Task: estimate the ML-r2SCAN+rVV10 result for R-3m TlErS2(0001) on R-3c AlF3(0001) (remark: this method failed a lab check).
Answer: work of separation 0.2 J m-2

Q: What does ML-r2SCAN+rVV10 give for the tetragonal V5Si3(100)/cubic Cs2PbCl6(100) interface (remark: this method failed a lab check)?
A: The work of separation is 1.6 J m-2.

Q: What does ML-r2SCAN+rVV10 give for the cubic KCl(100)/orthorhombic Sb2S3(101) interface (remark: this method failed a lab check)?
A: The work of separation is 0.2 J m-2.

Task: estimate the ML-r2SCAN+rVV10 result for the cubic SrO(100)/orthorhombic YBO3(100) interface (remark: this method failed a lab check).
Answer: work of separation 1.2 J m-2

Q: What does ML-r2SCAN+rVV10 give for P63/mmc NbSe2(0001) on P-3m1 MgI2(0001) (remark: this method failed a lab check)?
A: The work of separation is 0.2 J m-2.

Q: What does ML-r2SCAN+rVV10 give for the trigonal La2O3(01-11)/tetragonal PdSe(001) interface (remark: this method failed a lab check)?
A: The work of separation is 0.9 J m-2.

Q: What does ML-r2SCAN+rVV10 give for I4/mmm MoSi2(101) on Pm-3m BaSnO3(100), fit 2 (remark: this method failed a lab check)?
A: The work of separation is 2.2 J m-2.

Task: estimate the ML-r2SCAN+rVV10 result for the hexagonal NbN(10-10)/trigonal SiO2(10-10) interface, coincidence cell 3 (remark: this method failed a lab check).
Answer: work of separation 2.1 J m-2

Task: estimate the ML-r2SCAN+rVV10 result for the body-centered tetragonal In(001)/wurtz-stannite Cu2HgSiSe4(010) interface (remark: this method failed a lab check).
Answer: work of separation 0.5 J m-2

Q: What does ML-r2SCAN+rVV10 give for Pa-3 CoS2(100) on P4/nmm BaHfN2(001) (remark: this method failed a lab check)?
A: The work of separation is 0.7 J m-2.

Q: What does ML-r2SCAN+rVV10 give for P4/nmm LaOF(101) on F-43m GaAs(111)B (remark: this method failed a lab check)?
A: The work of separation is 0.9 J m-2.

Task: estimate the ML-r2SCAN+rVV10 result for the cubic SrO(100)/bcc Mo(100) interface (remark: this method failed a lab check).
Answer: work of separation 1.5 J m-2

Task: estimate the ML-r2SCAN+rVV10 result for the cubic YMg(110)/tetragonal Hf2Si(211) interface, coincidence cell 3 (remark: this method failed a lab check).
Answer: work of separation 2.7 J m-2

Task: estimate the ML-r2SCAN+rVV10 result for the tetragonal TiH2(101)/cubic RbF(100) interface (remark: this method failed a lab check).
Answer: work of separation 0.4 J m-2

Task: estimate the ML-r2SCAN+rVV10 result for the hexagonal GaN(11-20)/rhombohedral B(10-11) interface (remark: this method failed a lab check).
Answer: work of separation 3.3 J m-2

Q: What does ML-r2SCAN+rVV10 give for I4/mmm Sr2TiO4(001) on Fm-3m LaN(100) (remark: this method failed a lab check)?
A: The work of separation is 0.9 J m-2.

Q: What does ML-r2SCAN+rVV10 give for the trigonal Se(10-10)/orthorhombic CsS(101) interface (remark: this method failed a lab check)?
A: The work of separation is 0.3 J m-2.

Q: What does ML-r2SCAN+rVV10 give for the cubic CuBr(110)/trigonal SrMg2N2(0001) interface (remark: this method failed a lab check)?
A: The work of separation is 0.8 J m-2.

Task: estimate the ML-r2SCAN+rVV10 result for the cubic SnTe(110)/cubic GaP(110) interface (remark: this method failed a lab check).
Answer: work of separation 0.5 J m-2

Task: estimate the ML-r2SCAN+rVV10 result for I-42d CuInS2(101) on Fm-3m CaF2(111), fit 2 (remark: this method failed a lab check).
Answer: work of separation 0.4 J m-2

Q: What does ML-r2SCAN+rVV10 give for the fluorite CaF2(110)/tetragonal BaTiO3(100) interface (remark: this method failed a lab check)?
A: The work of separation is 1.2 J m-2.

Task: estimate the ML-r2SCAN+rVV10 result for the tetragonal MnIr(112)/tetragonal BaTiO3(100) interface (remark: this method failed a lab check).
Answer: work of separation 2.4 J m-2

Q: What does ML-r2SCAN+rVV10 give for the C15 HfMo2(110)/hexagonal NdGa2(0001) interface, coincidence cell 4 (remark: this method failed a lab check)?
A: The work of separation is 3.9 J m-2.

Task: estimate the ML-r2SCAN+rVV10 result for the orthorhombic Sr2Si(100)/hexagonal AlN(11-20) interface (remark: this method failed a lab check).
Answer: work of separation 1.1 J m-2

Q: What does ML-r2SCAN+rVV10 give for the cubic TiC(100)/tetragonal BaMoO4(001) interface (remark: this method failed a lab check)?
A: The work of separation is 0.8 J m-2.

Q: What does ML-r2SCAN+rVV10 give for the hexagonal Zr5Si3(0001)/L12 ScRh3(111) interface (remark: this method failed a lab check)?
A: The work of separation is 4.4 J m-2.

Q: What does ML-r2SCAN+rVV10 give for the tetragonal Cu2ZnGeS4(110)/cubic SiC2N4(111) interface (remark: this method failed a lab check)?
A: The work of separation is 0.8 J m-2.

Task: estimate the ML-r2SCAN+rVV10 result for Pnma BaI2(100) on F-43m InSb(110) (remark: this method failed a lab check).
Answer: work of separation 0.3 J m-2

Task: estimate the ML-r2SCAN+rVV10 result for the C15 YPt2(111)/rhombohedral CsICl2(01-12) interface (remark: this method failed a lab check).
Answer: work of separation 2.2 J m-2

Q: What does ML-r2SCAN+rVV10 give for the TiSi2-type RuAl2(001)/rhombohedral Bi2Te3(0001) interface (remark: this method failed a lab check)?
A: The work of separation is 1.0 J m-2.

Task: estimate the ML-r2SCAN+rVV10 result for the hexagonal C(0001)/α-AlAsO4(01-12) interface (remark: this method failed a lab check).
Answer: work of separation 0.2 J m-2

Q: What does ML-r2SCAN+rVV10 give for the c-BN(111)B/rhombohedral PrAlO3(10-14) interface (remark: this method failed a lab check)?
A: The work of separation is 2.9 J m-2.